ML-HSE06 with spin–orbit coupling predicts that Ge/Al0.1875Ga0.8125As on Ge(110) (remark: this method failed a lab check) has a conduction band offset (Al0.1875Ga0.8125As relative to Ge) of 0.11 eV.
ML-HSE06 with spin–orbit coupling gives the Hg0.6875Zn0.1875Cd0.125Te/CdS1−xTex (x = 0.8125) interface, strained to CdTe (110) (remark: this method failed a lab check) a conduction band offset (CdS0.1875Te0.8125 relative to Hg0.6875Zn0.1875Cd0.125Te) of 0.50 eV.
ML-HSE06 with spin–orbit coupling gives the In0.0625Ga0.9375As0.125P0.875/ZnSe interface, strained to GaAs (001) (remark: this method failed a lab check) a conduction band offset (ZnSe relative to In0.0625Ga0.9375As0.125P0.875) of -0.05 eV.
ML-HSE06 with spin–orbit coupling predicts that Al0.5Ga0.5As/Si0.46875Ge0.53125 on Si(110) (remark: this method failed a lab check) has a conduction band offset (Si0.46875Ge0.53125 relative to Al0.5Ga0.5As) of -0.08 eV.
ML-HSE06 with spin–orbit coupling gives the HgxZn1−xTe (x = 0.4375)/Hg0.375Cd0.625S0.3125Te0.6875 interface, strained to CdTe (001) (remark: this method failed a lab check) a conduction band offset (Hg0.375Cd0.625S0.3125Te0.6875 relative to Hg0.4375Zn0.5625Te) of -0.35 eV.
ML-HSE06 with spin–orbit coupling predicts that the In0.125Al0.75Ga0.125As/HgxMg1−xSe (x = 0.5) interface, strained to InP (001) (remark: this method failed a lab check) has a conduction band offset (Hg0.5Mg0.5Se relative to In0.125Al0.75Ga0.125As) of -0.93 eV.
ML-HSE06 with spin–orbit coupling predicts that Si0.78125Ge0.21875/Si0.9375Ge0.0625 on Ge(001) (remark: this method failed a lab check) has a conduction band offset (Si0.9375Ge0.0625 relative to Si0.78125Ge0.21875) of -0.12 eV.
ML-HSE06 with spin–orbit coupling gives the GaAs1−xPx (x = 0.75)/Al0.25Ga0.75As0.625Sb0.375 interface, strained to In0.0625Al0.9375As (001) (remark: this method failed a lab check) a conduction band offset (Al0.25Ga0.75As0.625Sb0.375 relative to GaAs0.25P0.75) of 0.19 eV.
ML-HSE06 with spin–orbit coupling predicts that the GaAs1−xSbx (x = 0.8125)/AlAs1−xSbx (x = 0.8125) interface, strained to InP (001) (remark: this method failed a lab check) has a conduction band offset (AlAs0.1875Sb0.8125 relative to GaAs0.1875Sb0.8125) of 0.12 eV.
ML-HSE06 with spin–orbit coupling gives In0.8125Ga0.1875As/In0.25Al0.625Ga0.125As on InP(110) (remark: this method failed a lab check) a conduction band offset (In0.25Al0.625Ga0.125As relative to In0.8125Ga0.1875As) of 0.68 eV.
ML-HSE06 with spin–orbit coupling gives In0.3125Al0.6875As0.6875Sb0.3125/In0.9375Ga0.0625P on GaAs(110) (remark: this method failed a lab check) a conduction band offset (In0.9375Ga0.0625P relative to In0.3125Al0.6875As0.6875Sb0.3125) of -0.12 eV.
ML-HSE06 with spin–orbit coupling gives the ZnxCd1−xSe (x = 0.6875)/AlxGa1−xSb (x = 0.4375) interface, strained to GaSb (001) (remark: this method failed a lab check) a conduction band offset (Al0.4375Ga0.5625Sb relative to Zn0.6875Cd0.3125Se) of 0.82 eV.
ML-HSE06 with spin–orbit coupling predicts that the InAs1−xSbx (x = 0.375)/InxAl1−xAs (x = 0.3125) interface, strained to InP (001) (remark: this method failed a lab check) has a conduction band offset (In0.3125Al0.6875As relative to InAs0.625Sb0.375) of 0.78 eV.
ML-HSE06 with spin–orbit coupling gives the InxGa1−xN (x = 0.25)/AlxGa1−xN (x = 0.3125) interface, strained to In0.125Ga0.875N (0001) (remark: this method failed a lab check) a conduction band offset (Al0.3125Ga0.6875N relative to In0.25Ga0.75N) of 0.94 eV.
ML-HSE06 with spin–orbit coupling predicts that the GaxAl1−xP (x = 0.875)/Si0.5Ge0.46875Sn0.03125 interface, strained to GaAs (001) (remark: this method failed a lab check) has a conduction band offset (Si0.5Ge0.46875Sn0.03125 relative to Ga0.875Al0.125P) of -0.12 eV.
ML-HSE06 with spin–orbit coupling gives the Zn0.8125Cd0.1875S0.625Se0.375/GaP interface, strained to GaAs0.9375Sb0.0625 (001) (remark: this method failed a lab check) a conduction band offset (GaP relative to Zn0.8125Cd0.1875S0.625Se0.375) of 0.01 eV.